Estimated by a model fitted to DFT

Crystal & Symmetry & Case & Method & Remark & Result \\
\hline
monoclinic Ga2O3 & - & Mo_{Ga}–Zr_{Ga} pair & surrogate HSE06 & - & pair binding energy (Mo_{Ga}^•• + Zr_{Ga}^• ⇌ (Mo_{Ga}-Zr_{Ga})^•••, positive means attraction) -0.67 eV \\
zinc blende GaSb & No. 216 & interstitial Y (Y_{i}) diffusion, 3+ charge state & estimated HSE06 & - & migration barrier 1.41 eV \\
corundum Al2O3 & No. 167 & interstitial Ta (Ta_{i}) diffusion, neutral charge state & surrogate HSE06 & - & migration barrier 2.21 eV \\
zinc blende ZnSe & No. 216 & vacancy-assisted diffusion of substitutional Sn on Zn sites, 2- charge state & ML-estimated HSE06 & - & migration barrier 1.61 eV \\
HfSiO4 & I41/amd & Na on Si's site next to Ti on Si's site & ML-estimated HSE06 & shallow levels aren't counted & (0/−) thermodynamic transition level above the valence band edge 1.46 eV \\
BAs & F-43m & Ca migration by the interstitial mechanism, zinc-blende, charge +2 & estimated r2SCAN & - & migration barrier 1.94 eV \\
rutile GeO2 & P42/mnm & vacancy of Ge next to interstitial Cr & ML-estimated HSE06 & - & pair binding energy (neutral pair from neutral constituents, positive means attraction) 8.25 eV \\
monoclinic HfO2 & No. 14 & Be_{Hf}–O_{i} pair & ML-estimated HSE06 & shallow levels aren't counted & (+/0) thermodynamic transition level above the valence band edge 1.02 eV \\
HfZrO4 & No. 7 & C_{Zr}–Na_{i} pair, ordered mixed crystal & ML-estimated HSE06 & - & pair binding energy (neutral pair from neutral constituents, positive means attraction) 2.09 eV \\
anatase TiO2 & - & Mg_{Ti}–Be_{i} pair & estimated HSE06 & shallow levels aren't counted & (3+/2+) thermodynamic transition level above the valence band edge 0.57 eV \\
2H-MoS2 & P63/mmc & Ta on Mo's site next to interstitial F & ML-HSE06 & - & pair binding energy (neutral pair from neutral constituents, positive means attraction) 0.05 eV \\
c-Si & - & H_{i}–Li_{i} pair & estimated HSE06 & shallow levels aren't counted & (2+/0) thermodynamic transition level above the valence band edge 0.09 eV \\
wurtzite GaN & No. 186 & interstitial Ti (Ti_{i}) diffusion, neutral charge state & estimated r2SCAN & - & migration barrier 1.79 eV \\
ZrSiO4 & No. 141 & Ta_{Zr}–Y_{Zr} pair & surrogate HSE06 & - & pair binding energy (Ta_{Zr}^× + Y_{Zr}′ ⇌ (Ta_{Zr}-Y_{Zr})′, positive means attraction) 0.08 eV \\
3C-SiC & No. 216 & Sn_{Si}–V_{Si} pair & surrogate HSE06 & - & pair binding energy (Sn_{Si}^× + V_{Si}^× ⇌ (Sn_{Si}-V_{Si})^×, positive means attraction) 0.21 eV \\
beta-Si3N4 & - & Ta_{Si}–Mn_{i} pair & ML-estimated HSE06 & shallow levels aren't counted & (0/−) thermodynamic transition level above the valence band edge 4.46 eV \\